CuTi(PO4)2 (P1, No. 1), interchange of one Cu atom and one Ti atom, charge: 0 by ML-r²SCAN -> E_f (close antisite pair) 1.3 eV
Te3SO8 (P-1, No. 2), interchange of one O atom and one S atom, charge: 0 by ML-r2SCAN+rVV10 -> E_f (close antisite pair) 8.0 eV
La8RhPd5 (I-4), Pd and La on each other's sites, charge: 0 by ML-r²SCAN -> E_f (close antisite pair) 2.2 eV
ordered Hg0.75Cd0.25Se (P-43m, No. 215), interchange of one Cd atom and one Hg atom, charge: 0 by ML-r2SCAN+rVV10 -> E_f (close antisite pair) 0.0 eV
AlInSi4As2 (P-1), Si and Al on each other's sites, charge: 0 by ML-r2SCAN+rVV10 -> E_f (close antisite pair) 0.8 eV
K2Co3V2O8(OH)2 (C2/m, No. 12), interchange of one Co atom and one K atom, charge: 0 by ML-r2SCAN+U -> E_f (close antisite pair) 2.6 eV
CaOSe (Cmce, No. 64), interchange of one O atom and one Se atom, charge: 0 by ML-r²SCAN -> E_f (close antisite pair) 3.0 eV
U-Ni-In compound UNi4In (F-43m, No. 216), interchange of one In atom and one Ni atom, charge: 0 by ML-r²SCAN -> E_f (close antisite pair) 1.4 eV